crystal & functional & ρ$_{mass}$ [g/cm^3] \\
\hline
amorphous Si–Te–S (15 at.% Si, 40 at.% Te and 45 at.% S) & an ML model of a learned potential & 3.66 \\
amorphous Ga–Sb–Se (48 at.% Ga, 27 at.% Sb and 25 at.% Se) & an ML model of a learned potential & 5.09 \\
amorphous Ga–Ge–Sb–Se (4 at.% Ga, 12 at.% Ge, 5 at.% Sb and 79 at.% Se) & an ML model of a learned potential & 4.25 \\
amorphous SiTaO$_x$ (Si:Ta = 82:18) & an ML model of a learned potential & 3.07 \\
amorphous Ge–As–Se (18 at.% Ge, 12 at.% As and 70 at.% Se) & an ML model of a learned potential & 4.00 \\
amorphous Si-Ta-O-N (cation ratio Si:Ta = 80:20, N/(N+O) = 0.28) & an ML model of a learned potential & 3.63 \\
amorphous Si-La-O-N (cation ratio Si:La = 77:23, N/(N+O) = 0.18) & an ML model of a learned potential & 3.47 \\
amorphous SiYMgLaO$_x$ (Si:Y:Mg:La = 43:32:14:11) & an ML model of a learned potential & 3.98 \\
amorphous As–Sb (48 at.% As and 52 at.% Sb) & an ML model of a learned potential & 5.57 \\
amorphous MgSiAlTaO$_x$ (Mg:Si:Al:Ta = 58:18:16:8) & an ML model of a learned potential & 3.50 \\
amorphous Ge–Sb–Se (23 at.% Ge, 21 at.% Sb and 56 at.% Se) & an ML model of a learned potential & 4.82 \\
amorphous Si-Y-O-N (cation ratio Si:Y = 89:11, N/(N+O) = 0.22) & an ML model of a learned potential & 2.75 \\
amorphous As–Se–S (34 at.% As, 17 at.% Se and 49 at.% S) & an ML model of a learned potential & 3.21 \\
amorphous Si-Sr-O-N (cation ratio Si:Sr = 64:36, N/(N+O) = 0.36) & an ML model of a learned potential & 3.43 \\
amorphous Ga–Se (17 at.% Ga and 83 at.% Se) & an ML model of a learned potential & 4.30 \\
amorphous Sn–Ga–Te–S (21 at.% Sn, 10 at.% Ga, 10 at.% Te and 59 at.% S) & an ML model of a learned potential & 3.88 \\
amorphous AlTeMgO$_x$ (Al:Te:Mg = 42:42:16) & an ML model of a learned potential & 3.93 \\
amorphous SiTaO$_x$ (Si:Ta = 74:26) & an ML model of a learned potential & 3.45 \\
amorphous La63Ta37 oxide & an ML model of a learned potential & 6.09 \\
amorphous Si-Al-O-N (cation ratio Si:Al = 94:6, N/(N+O) = 0.19) & an ML model of a learned potential & 2.43 \\
amorphous Si47Y28Al25 oxide & an ML model of a learned potential & 3.26 \\
amorphous Si–Te–Se (19 at.% Si, 65 at.% Te and 16 at.% Se) & an ML model of a learned potential & 4.64 \\
amorphous La73Ta23Si4 oxide & an ML model of a learned potential & 6.09 \\
amorphous SiTiSrO$_x$ (Si:Ti:Sr = 88:8:4) & an ML model of a learned potential & 2.29 \\